Within ML-r2SCAN+rVV10, B₁₁H₆O₄ (P1̄) is found to have a me* of 3.9 m_0.

sodium silver protactinium selenide (Na₂Ag₂PaSe₄) (C2/m) was studied in ML-r2SCAN+rVV10, where its hole eff. mass equals 8.3 m_0.

a ZnS(110) (F4̄3m)/CoCr₂O₄(111) (Fd3̄m) heterostructure was studied in ML-r2SCAN+rVV10 with HSE06 band edges, where its ΔEv (ZnS relative to CoCr₂O₄) equals -0.14 eV.

Rh(111)/HfGeO₄(001) was studied in ML-r2SCAN+rVV10 with HSE06 band edges, where its electron injection barrier equals 2.33 eV.

The (10-11) surface of Sc2CSe (P63/mmc) was studied in an ML model of the study of adsorption in HSE06+D4 (starting from r2SCAN's structures), where its H* adsorption energy ΔE_ads (hybrid DFT, HSE06+D4) equals -1.18 eV.

IO₆TlV₂ (P2₁/c) (at T = 300 K) was studied in ML-r²SCAN, where its lattice thermal conductivity without isotope scattering equals 0.80 W/m·K.

rubidium strontium arsenide (RbSr₄As₃) (Ibca) was studied in ML-HSEsol (remark: without LO-TO splitting), where its top zone-centre optical mode equals 186 cm-1.

Within ML-DD-RSH-CAM, Ba on Rb's site in RbClO4 (P21/m) (remark: further charges may be stable) is found to have a donor level (1+/0) above Ev of 7.99 eV.

Within ML-r²SCAN, Cl₂Na₄Te (Cmmm) is found to have a shear modulus of 8.6 GPa.

Within ML-r2SCAN+rVV10, non-crystalline Te-Nb-O-N (cation ratio Te:Nb = 86:14, N/(N+O) = 0.5) (remark: a learned potential made the glass) is found to have a Young modulus of 46.4 GPa.

AuSn deposited on InAs(100) was studied in ML-r²SCAN, where its γ_int equals 0.59 J/m^2.

Within ML-HSE, non-crystalline Ta-Si-Al-O-N (cation ratio Ta:Si:Al = 50:42:8, N/(N+O) = 0.27) (remark: a learned potential made the glass) is found to have an estimated Eg including tail states of 3.42 eV.

CsTh2As3 (P63/mmc) was studied in ML-r2SCAN+rVV10, where its me* equals 0.48 m_0.

Fe₃Ga₃LaPt₂Zn (Cmcm) was studied in ML-r²SCAN, where its Drude plasma energy ħΩ_p equals 2.82 eV.

Within ML-HSE, calcium magnesium gallium carbide (CaMgGa₄C₄) (P2₁) is found to have an estimated band gap of 1.74 eV.

Within ML-r2SCAN+rVV10, the (100) surface plane of Cs₂F₂Na₂O₁₄Sr₂Ti₃V₂ (Fmm2) is found to have an E_vac − E_VBM of 3.33 eV.

Within ML-r2SCAN with HSE06 band edges, Mg₂Cu deposited on AlGaSb₂(110) (remark: this method failed a lab check) is found to have an electron injection barrier of 0.38 eV.

Within ML-HSE06 + spin-orbit coupling, the junction between ZnO and MgₓZn₁₋ₓO (x = 0.1875) (substrate: In₀.₁Ga₀.₉N(0001)) (remark: this method failed a lab check) is found to have a ΔEc (Mg₀.₁₈₇₅Zn₀.₈₁₂₅O relative to ZnO) of 0.25 eV.

Within ML-PBEsol + spin-orbit coupling, titanium phosphide (Ti₅P₃) (P6₃/mcm) is found to have a ρ(300 K) of 110 μΩ cm.

Within ML-r2SCAN, quasi-harmonic to first order, zinc bismuth sulfide (ZnBi₂S₄) (Fd3̄m) is found to have an αV/3 at room temperature (r2SCAN) of 11.6 ppm/°C.

Within ML-r²SCAN, the (110) surface plane of gadolinium scandium oxide (Gd₃ScO₆) (Cmc2₁) (from the bulk band edges) is found to have an E_vac − E_VBM of 5.22 eV.

N₄Na₃O₁₂Tl (P1̄) was studied in ML-HSE, where its estimated band gap equals 4.79 eV.

Within ML-HSE06 + spin-orbit coupling, the junction between In₀.₁₈₇₅Al₀.₁₂₅Ga₀.₆₈₇₅As and Zn₀.₇₅Mg₀.₂₅S₀.₃₇₅Se₀.₅₆₂₅Te₀.₀₆₂₅ (substrate: Si₀.₆₈₇₅Ge₀.₃₁₂₅(001)) (remark: this method failed a lab check) is found to have a ΔEc (Zn₀.₇₅Mg₀.₂₅S₀.₃₇₅Se₀.₅₆₂₅Te₀.₀₆₂₅ relative to In₀.₁₈₇₅Al₀.₁₂₅Ga₀.₆₈₇₅As) of 0.12 eV.

Within ML-r2SCAN+rVV10 with HSE06 band edges, AgInS₂(101) (I4̄2d) covered by Ca(111) (Fm3̄m) (remark: this method failed a lab check) is found to have an electron injection barrier of -0.19 eV.

the amorphous SiO₂–PdW interface was studied in ML-r²SCAN (remark: a learned potential made the glass), where its W_sep (unrelaxed) equals 0.54 J/m^2.

Within ML-DD-RSH-CAM, F on Se's site in SiSeS (C2/m) (remark: further charges may be stable) is found to have a donor level (1+/0) above Ev of 2.07 eV.

CrMnRuGe (F-43m) was studied in ML-r²SCAN, where its shear modulus equals 76 GPa.

CaAlPO (Pmc21) was studied in ML-r²SCAN, where its shear modulus equals 41.9 GPa.

The point defect Au(Cd) in AuCd₆O₂₄ScTi₇Zr (R3) was studied in ML-r2SCAN with HSE06 band edges (remark: further charges may be stable), where its donor level (1+/0) above Ev equals 1.08 eV.

Within ML-r²SCAN, rubidium lithium bismuth fluoride (RbLiBiF₆) (P3̄1c) is found to have a shear modulus of 11.0 GPa.

Within ML-r2SCAN+rVV10, CoAl(110)/SrHfO₃(001) (remark: this method failed a lab check) is found to have a work of interfacial separation per unit area of 1.53 J/m^2.

Within ML-r2SCAN+rVV10, the (202̄3) surface plane of Ba-W compound Ba₂W (P6₃/mmc) is found to have an E_surf of 0.37 J/m^2.